monoclinic Br1 Cl4 Ga8 I3 O8 [C2/c] / ML-r2SCAN+rVV10 shifted to the HSE06 gap / long-wavelength limit of the optical refractive index n∞: 1.90
Sc4MgIn5 [R-3m] / ML-r2SCAN / lowest free-carrier plasma energy: 2.90 eV